# Surrogate-model predictions (not first-principles results)

## NiAu3 (Pm-3m), V_Au^{×} defect, Au-rich limit
ML-DFT-r2SCAN results
ΔM_tot: 0.0 μB

## Ca2Mg(CO3)3 (Cc), V_O^{×} defect, O-rich limit
ML-DFT-r2SCAN results
ΔM_tot: 0.0 μB

## NbCoRuIr (Pmmm), V_Nb^{×} defect, Nb-rich limit
ML-DFT-r2SCAN results
ΔM_tot: 0.7 μB

## In2Cr3O12 (Pmn2_1), V_In^{×} defect, In-rich limit
ML-DFT-r2SCAN results
ΔM_tot: 1.0 μB

## Zr4TiGe3 (I4/mcm), V_Ge^{×} defect, Ge-rich limit
ML-DFT-r2SCAN results
ΔM_tot: 0.0 μB

## La2TiCo16 (Pm), V_Ti^{×} defect, Ti-rich limit
ML-DFT-r2SCAN results
ΔM_tot: 2.7 μB

## Sr3NiTa2O9 (P-3m1), V_Ni^{×} defect, Ni-rich limit
ML-r2SCAN+U results
ΔM_tot: 0.0 μB

## BiGaO3 (R3c), V_O^{×} defect, O-rich limit
ML-DFT-r2SCAN results
ΔM_tot: 0.0 μB